{"compound": "tetragonal Ti2CuTa", "space_group": "P4mm", "method": "ML-r2SCAN meta-GGA", "estimated band gap [eV]": 0.00}